Estimated by a model fitted to DFT

Compound, System, Functional, Remark, Result
Si, defect pair of a Ni interstitial defect and a C interstitial defect (Ni(i)–C(i)), surrogate HSE06, shallow levels aren't counted, (0/1-) CTL above the VBM 0.98 eV
theta-Al2O3, defect pair of Zr incorporated on the Al sublattice and S incorporated on the O sublattice (ZrAl–SO), ML-predicted HSE06, shallow levels aren't counted, (3+/1+) CTL above the VBM 0.82 eV